Estimates for ideal, clean interfaces

[ML-estimated r2SCAN+rVV10] P63/mmc Sr(10-11) on Fm-3m ScSb(100): work of separation = 1.16 J/m²
[ML-estimated r2SCAN+rVV10] MgMoN₂(0001) [P6₃/mmc] on dicalcium germanide (100) [Pnma]: work of separation = 2.21 J/m²
[ML-estimated r2SCAN+rVV10] lutetium stannate (110) [Fd-3m] on germanium telluride (110) [Fm-3m]: work of separation = 0.66 J/m²
[ML-estimated r2SCAN+rVV10] bismuth ferrite (11-20) [R3c] on silicon carbide (110) [F-43m]: work of separation = 3.87 J/m²
[ML-estimated r2SCAN+rVV10] P-6m2 MoP(10-10) on P4mm BaTiO3(100) (remark: this method failed a lab check: work of separation): work of separation = 1.15 J/m²
[ML-estimated r2SCAN+rVV10] ruthenium diboride (100) [Pmmn] on ThIr₅(0001) [P6/mmm]: work of separation = 5.25 J/m²
[ML-estimated r2SCAN+rVV10] hafnium(0001)/ruthenium dioxide (101) (remark: this method has passed no lab check, and failed one on pairs that react): work of separation = 5.88 J/m²
[ML-estimated r2SCAN+rVV10] TaRu(101) [P4/mmm] on gallium(II) sulfide (0001) [P6₃/mmc] (remark: this method failed a lab check: work of separation): work of separation = 0.94 J/m²